Ga2In2SiS6 (space group Cc, No. 9) by ML-DFT-HSE06 => predicted VBM–CBM gap 2.3 eV
Ca3Ta2Al3C9O26 (space group C2/c, No. 15) by ML-DD-r²SCANH => predicted VBM–CBM gap 3.0 eV
Ra2PdScO6 (space group Fm-3m, No. 225) by ML-DFT-HSE06 => predicted VBM–CBM gap 0.0 eV
La2Ti3O8 (space group P-4m2) by ML-GW (G0W0@r²SCAN) => predicted VBM–CBM gap 0.7 eV
MnHBr (space group P4/nmm) by ML-DD-r²SCANH with spin-orbit coupling => predicted VBM–CBM gap 4.6 eV
CrAg2IrRu8 (space group P-1, No. 2) by ML-DFT-HSE06 => predicted VBM–CBM gap 0.0 eV
Ac2SnBr8 (space group C2/m, No. 12) by ML-DFT-HSE06 => predicted VBM–CBM gap 3.6 eV
Ca2CuFeO6 (space group P2_1/m, No. 11) by ML-DFT-HSE06 => predicted VBM–CBM gap 0.0 eV
InTa(PO4)2 (space group C2/m, No. 12) by ML-DFT-HSE06 => predicted VBM–CBM gap 3.7 eV
NaSr7H12Cl5 (space group R3, No. 146) by ML-DD-r²SCANH => predicted VBM–CBM gap 5.3 eV
Nd3AsO3 (space group P213) by ML-DFT-HSE06 (remark: 4f levels left out) => predicted VBM–CBM gap 2.1 eV
SnGeNb2(PO4)6 (space group R3) by ML-GW (G0W0@r²SCAN) => predicted VBM–CBM gap 6.0 eV